{"compound": "Ba3Ga2O5F2", "space_group": "I4/mmm", "method": "ML-r²SCAN shifted to the HSE06 gap", "ideal PCE at 0.5 μm absorber thickness (direct transitions only) [%]": 0}
{"compound": "Fe2Nd(PO4)3", "space_group": "C2/c", "system": "T = 300 K", "method": "ML-r²SCAN+U", "C_v-weighted anharmonic phonon linewidth as % of frequency": 2.2}
{"compound": "VPdAu", "space_group": "P4/nmm", "method": "ML-r²SCAN", "imaginary dielectric function ε_2 (interband only) at 3 eV": 16}
{"compound": "Rb2AgCuF6", "space_group": "Fm-3m", "method": "ML-r²SCAN", "high-frequency edge of the phonon DOS [cm-1]": 485}
{"compound": "Ba2AlO4", "space_group": "P21/c", "method": "ML-r²SCAN+U", "estimated direct-gap volume deformation potential a_V [eV]": -1.2}
{"compound": "Ir(001) on BaF2(110) (fluorite structure)", "method": "ML-r²SCAN+rVV10", "remark": "this method failed a lab check", "W_ad (capped at 2γ_metal) [J/m²]": 0.6}
{"compound": "Na3PdAgTlSb2", "space_group": "P1", "method": "ML-r²SCAN", "density [g/cm^3]": 6.2}
{"compound": "NaTa2O5", "space_group": "P-3m1", "method": "ML-r²SCAN", "remark": "probably metallic, and in good metals electrons carry most of the heat", "κ_min [W/(m·K)]": 1.1}